ML estimates for real and hypothetical materials

ML-r2SCAN predicts that KBaHf6N9 (#149) has a predicted band gap of 1.69 eV.
ML-r2SCAN gives YBa2As2 (I4/mmm) a predicted band gap of 0.00 eV.
ML-r2SCAN gives ScInSeS (#5) a predicted band gap of 0.72 eV.
ML-r2SCAN gives Sc2Co2Si (#15) a predicted band gap of 0.00 eV.
ML-r2SCAN+rVV10 gives ZrRhSb (#216) a predicted band gap of 1.32 eV.
ML-r2SCAN+D4 gives Ti5CoNiSb4 (R3m) a predicted band gap of 0.00 eV.
ML-r2SCAN gives Y16Se4As17 (Cm) a predicted band gap of 0.00 eV.
ML-r2SCAN gives Hf2Co2Ir2ZnMg (I4/mmm) a predicted band gap of 0.00 eV.
ML-r2SCAN predicts that HgSiF6 (#148) has a predicted band gap of 3.79 eV.
ML-r2SCAN gives Sc2PtIn3 (#25) a predicted band gap of 0.00 eV.
ML-r2SCAN predicts that Sc11Ni4Au9 (#65) has a predicted band gap of 0.00 eV.
ML-r2SCAN gives ThMoB4 (#191) a predicted band gap of 0.00 eV.
ML-r2SCAN+rVV10 predicts that Na4LiCe3Se8 (#166) has a predicted band gap of 0.00 eV.
ML-LDA predicts that Ir6BeHf4Al (P4mm) has a predicted band gap of 0.00 eV.
ML-r2SCAN predicts that Zn3CrMn2C (Fd-3m) has a predicted band gap of 0.00 eV.
ML-r2SCAN predicts that Cu2AuZn (#119) has a predicted band gap of 0.00 eV.
ML-r2SCAN+U+rVV10 gives TiGe6PMoF24 (P-1) a predicted band gap of 2.65 eV.
ML-r2SCAN predicts that Lu3TlSeO8 (#11) has a predicted band gap of 2.66 eV.
ML-r2SCAN predicts that Rb2ZrH6 (Ama2) has a predicted band gap of 3.48 eV.
ML-r2SCAN+rVV10 predicts that Pa3Bi9Au2S22 (P1) has a predicted band gap of 1.04 eV.
ML-r2SCAN gives Y2Ir3NiSi4 (#115) a predicted band gap of 0.00 eV.
ML-r2SCAN+rVV10 predicts that RbZnInBr6 (#163) has a predicted band gap of 3.29 eV.
ML-r2SCAN+rVV10 predicts that (PH4)Cl·3HF (#146) has a predicted band gap of 6.07 eV.
ML-r2SCAN+rVV10 gives Cs2HfWO6 (#13) a predicted band gap of 3.63 eV.